According to an ML model of a dielectric-dependent hybrid + SOC, the junction between potassium tantalate and BaTi₀.₅Zr₀.₅O₃, (001) orientation, at the in-plane lattice constant of Ba₀.₅Ca₀.₅HfO₃ (remark: this method failed a lab check) has a hole barrier from the first layer into the second of 0.1 eV.

At the ML model of a dielectric-dependent hybrid + SOC level, the junction between β-Ga₀.₇₅Al₁.₂₅O₃ and β-Al₀.₅In₀.₂₅Ga₁.₂₅O₃, (2̄01) orientation, at the in-plane lattice constant of β-Al₀.₂₅Ga₁.₇₅O₃ (remark: this method failed a lab check) shows a hole barrier from the first layer into the second of -0.4 eV.

According to an ML model of a dielectric-dependent hybrid + SOC, the junction between LaSc₀.₂₅Ga₀.₇₅O₃ and silver niobate, (001) orientation, at the in-plane lattice constant of CaTiO₃ (remark: this method failed a lab check) has a hole barrier from the first layer into the second of -1.2 eV.

At the ML model of a dielectric-dependent hybrid + SOC level, SrGeO3/KTa0.25Sb0.75O3 on Ba0.5Pb0.5SnO3(001) (remark: this method failed a lab check) shows a hole barrier from the first layer into the second of 0.6 eV.

At the ML model of a dielectric-dependent hybrid + SOC level, Ba0.5Ca0.5Hf0.25Ti0.75O3/K0.5Na0.5TaO3 on KTaO3(001) (remark: this method failed a lab check) shows a hole barrier from the first layer into the second of 0.1 eV.

According to an ML model of a dielectric-dependent hybrid + SOC, AgTaO3/PbSnO3 on KNbO3(001) (remark: this method failed a lab check) has a hole barrier from the first layer into the second of 0.1 eV.

At the ML model of a dielectric-dependent hybrid + SOC level, LaSc0.25In0.75O3/KTaO3 on SrTiO3(001) (remark: this method failed a lab check) shows a hole barrier from the first layer into the second of 0.4 eV.

At the ML model of a dielectric-dependent hybrid + SOC level, the junction between strontium hafnate and LaSc₀.₇₅Al₀.₂₅O₃, (001) orientation, at the in-plane lattice constant of SrSnO₃ (remark: this method failed a lab check) shows a hole barrier from the first layer into the second of -0.5 eV.

According to an ML model of a dielectric-dependent hybrid + SOC, the junction between SrSn₀.₅Zr₀.₅O₃ and LaLu₀.₂₅Sc₀.₇₅O₃, (001) orientation, at the in-plane lattice constant of Ba₀.₅Pb₀.₅Hf₀.₂₅Ti₀.₇₅O₃ (remark: this method failed a lab check) has a hole barrier from the first layer into the second of -1.0 eV.

According to an ML model of a dielectric-dependent hybrid + SOC, β-Al1.25Ga0.75O3/β-Al1.5Ga0.5O3 on β-Al1.25In0.25Ga0.5O3(001) (remark: this method failed a lab check) has a hole barrier from the first layer into the second of 0.1 eV.

According to an ML model of a dielectric-dependent hybrid + SOC, PbHf0.75Ge0.25O3/PbTiO3 on Sr0.5Pb0.5TiO3(001) (remark: this method failed a lab check) has a hole barrier from the first layer into the second of -0.3 eV.

According to an ML model of a dielectric-dependent hybrid + SOC, the junction between NaSb₀.₂₅Ta₀.₇₅O₃ and sodium tantalate, (001) orientation, at the in-plane lattice constant of SrTiO₃ (remark: this method failed a lab check) has a hole barrier from the first layer into the second of -0.1 eV.

According to an ML model of a dielectric-dependent hybrid + SOC, the junction between Ba₀.₅Ca₀.₅Hf₀.₂₅Sn₀.₇₅O₃ and lead hafnate, (001) orientation, at the in-plane lattice constant of NaTa₀.₂₅Nb₀.₇₅O₃ (remark: this method failed a lab check) has a hole barrier from the first layer into the second of -1.5 eV.

At the ML model of a dielectric-dependent hybrid + SOC level, the junction between yttrium indium oxide and potassium niobate, (001) orientation, at the in-plane lattice constant of YInO₃ (remark: this method failed a lab check) shows a hole barrier from the first layer into the second of -0.1 eV.

At the ML model of a dielectric-dependent hybrid + SOC level, the junction between lead metastannate and calcium hafnate, (001) orientation, at the in-plane lattice constant of KTaO₃ (remark: this method failed a lab check) shows a hole barrier from the first layer into the second of 0.8 eV.

According to an ML model of a dielectric-dependent hybrid + SOC, KTa0.25Nb0.75O3/SrTi0.75Ge0.25O3 on KTaO3(001) (remark: this method failed a lab check) has a hole barrier from the first layer into the second of -0.2 eV.

At the ML model of a dielectric-dependent hybrid + SOC level, the junction between LaIn₀.₅Al₀.₅O₃ and Y₀.₅La₀.₅ScO₃, (001) orientation, at the in-plane lattice constant of LaScO₃ (remark: this method failed a lab check) shows a hole barrier from the first layer into the second of 0.0 eV.

At the ML model of a dielectric-dependent hybrid + SOC level, the junction between β-Ga₁.₇₅In₀.₂₅O₃ and β-Al₁.₂₅In₀.₂₅Ga₀.₅O₃, (010) orientation, at the in-plane lattice constant of β-AlGaO₃ (remark: this method failed a lab check) shows a hole barrier from the first layer into the second of 0.1 eV.

At the ML model of a dielectric-dependent hybrid + SOC level, the junction between Ca₀.₅Ba₀.₅SnO₃ and lead titanate, (001) orientation, at the in-plane lattice constant of PrScO₃ (remark: this method failed a lab check) shows a hole barrier from the first layer into the second of -1.8 eV.

According to an ML model of a dielectric-dependent hybrid + SOC, Ba0.5Pb0.5HfO3/PbSnO3 on Ba0.5Pb0.5Hf0.25Sn0.75O3(001) (remark: this method failed a lab check) has a hole barrier from the first layer into the second of 0.0 eV.

According to an ML model of a dielectric-dependent hybrid + SOC, the junction between β-Al₁.₅In₀.₂₅Ga₀.₂₅O₃ and β-Ga₀.₇₅Al₁.₂₅O₃, (2̄01) orientation, at the in-plane lattice constant of β-Al₀.₅Ga₁.₅O₃ (remark: this method failed a lab check) has a hole barrier from the first layer into the second of 0.2 eV.

According to an ML model of a dielectric-dependent hybrid + SOC, the junction between β-In₀.₅Al₁.₅O₃ and β-Ga₁.₂₅Al₀.₇₅O₃, (001) orientation, at the in-plane lattice constant of β-AlGaO₃ (remark: this method failed a lab check) has a hole barrier from the first layer into the second of -0.1 eV.

According to an ML model of a dielectric-dependent hybrid + SOC, CaHfO3/La0.5Y0.5Al0.5Sc0.5O3 on BaTiO3(001) (remark: this method failed a lab check) has a hole barrier from the first layer into the second of -0.5 eV.

At the ML model of a dielectric-dependent hybrid + SOC level, the junction between K₀.₅Na₀.₅Ta₀.₅Sb₀.₅O₃ and strontium stannate, (001) orientation, at the in-plane lattice constant of KTaO₃ (remark: this method failed a lab check) shows a hole barrier from the first layer into the second of 0.1 eV.

According to an ML model of a dielectric-dependent hybrid + SOC, the junction between BiAlO₃ and silver niobate, (001) orientation, at the in-plane lattice constant of SrTiO₃ (remark: this method failed a lab check) has a hole barrier from the first layer into the second of -0.3 eV.

According to an ML model of a dielectric-dependent hybrid + SOC, the junction between β-In₀.₅Al₀.₅GaO₃ and β-Ga₂O₃, (001) orientation, at the in-plane lattice constant of β-AlGaO₃ (remark: this method failed a lab check) has a hole barrier from the first layer into the second of 0.3 eV.

According to an ML model of a dielectric-dependent hybrid + SOC, the junction between BiGaO₃ and potassium tantalate, (001) orientation, at the in-plane lattice constant of Ba₀.₅Ca₀.₅GeO₃ (remark: this method failed a lab check) has a hole barrier from the first layer into the second of 1.2 eV.

At the ML model of a dielectric-dependent hybrid + SOC level, SrZr0.25Ge0.75O3/Ba0.5Ca0.5Sn0.75Ti0.25O3 on SrTiO3(001) (remark: this method failed a lab check) shows a hole barrier from the first layer into the second of 0.4 eV.

At the ML model of a dielectric-dependent hybrid + SOC level, the junction between lead hafnate and KSb₀.₇₅Ta₀.₂₅O₃, (001) orientation, at the in-plane lattice constant of PrScO₃ (remark: this method failed a lab check) shows a hole barrier from the first layer into the second of 1.2 eV.

According to an ML model of a dielectric-dependent hybrid + SOC, the junction between β-AlGaO₃ and β-AlGa₀.₇₅In₀.₂₅O₃, (010) orientation, at the in-plane lattice constant of β-Al₁.₂₅In₀.₂₅Ga₀.₅O₃ (remark: this method failed a lab check) has a hole barrier from the first layer into the second of 0.1 eV.

At the ML model of a dielectric-dependent hybrid + SOC level, the junction between β-Al₁.₂₅In₀.₂₅Ga₀.₅O₃ and β-Ga₁.₇₅Al₀.₂₅O₃, (001) orientation, at the in-plane lattice constant of β-Al₀.₇₅Ga₁.₂₅O₃ (remark: this method failed a lab check) shows a hole barrier from the first layer into the second of -0.2 eV.

According to an ML model of a dielectric-dependent hybrid + SOC, the junction between β-AlGaO₃ and β-Al₁.₅In₀.₂₅Ga₀.₂₅O₃, (001) orientation, at the in-plane lattice constant of β-Al₀.₂₅In₀.₂₅Ga₁.₅O₃ (remark: this method failed a lab check) has a hole barrier from the first layer into the second of 0.2 eV.